Machine-learning estimates, not calculations

compound & space group & system & functional & result \\
\hline
GeO2 & P3121 & Lu migration by the interstitial mechanism, α-quartz, charge +1 & ML-estimated HSE06 & migration barrier 1.32 eV \\
monoclinic ZrO2 & - & 0 state of interstitial S & surrogate r2SCAN & energy barrier for diffusion (excluding formation) 1.76 eV \\
4H-SiC & - & +1 state of vacancy-mediated As_C (V_C partner) & ML-estimated r2SCAN & rate-limiting migration barrier 5.12 eV \\
Ga2O3 & C2/m & As(i) with charge +1, β-phase & ML-estimated r2SCAN & long-range migration barrier 0.42 eV \\